formula & symmetry & system & functional & remark & result \\
\hline
amorphous Ta46Al31Si23 oxide & - & - & ML-HSE & a learned potential made the glass & estimated band gap including tail states 4.86 eV \\
MnInC4 & P-42_1m, No. 113 & (001) face & ML-r²SCAN & - & surface energy γ 0.44 J m⁻² \\
junction between InAs0.625P0.375 and InAs grown on CdS0.6875Se0.3125(001) & - & - & ML-HSE06 + spin-orbit coupling & this method failed a lab check & valence band step from InAs to InAs0.625P0.375 -0.19 eV \\
ZnSiSb2 & I-42d, No. 122 & Ni_Zn defect & ML-HSE & further charges may be stable & (1+/0) CTL above the VBM 0.01 eV \\
ZnIn2Se2S2 & P-42m, No. 111 & (100) face & ML-r²SCAN+rVV10 & - & valence band maximum below the vacuum level 6.27 eV \\
Y3Ga4BRu3W & P1, No. 1 & - & ML-r²SCAN & - & bulk modulus B 123 GPa \\
CaHoZnInSeS6 & P1, No. 1 & - & ML-r²SCAN & - & high-frequency relative permittivity 6.54 \\
two-layer Lu2CCl2 slab & - & - & ML-r²SCAN+rVV10 & this method failed a lab check & work of separation 0.236 J m⁻² \\